ML-r2SCAN meta-GGA predicts that PtFe₃S (No. 221) has a Fermi velocity vF (rms) of 3.09 ×10⁵ m/s.
ML-r2SCAN meta-GGA predicts that Y12Al3GaIr2 (P4mm) has a Young's modulus E of 74 GPa.
ML-r2SCAN+rVV10 predicts that PH₄LiSr₃ (No. 14) (temperature: 300 K) has a lattice thermal conductivity including grain-boundary scattering (100 nm grains) of 1.95 W m-1 K-1.
ML-r2SCAN meta-GGA gives InCrNiCa (No. 51) a ρ0λ product of 20.9 ×10⁻¹⁶ Ω m².
ML-r2SCAN meta-GGA predicts that PbCa₂O₄ (No. 70) has a total infrared intensity of 4301 km/mol.
ML-r2SCAN+rVV10 predicts that Ge₂₄H₃₈Cu₄I₆N₄O₄ (No. 2) has a bandgap pressure coefficient αP of -34 meV/GPa.
ML-r2SCAN+rVV10 predicts that a film of Fm3̄m TaN(100) on Fm3̄m PbTe(100) has an interface dipole Δ of -0.59 eV.
ML-r2SCAN meta-GGA gives Au₃Pd₄Y (No. 15) a cohesive energy including spin-orbit coupling of 4.43 eV atom⁻¹.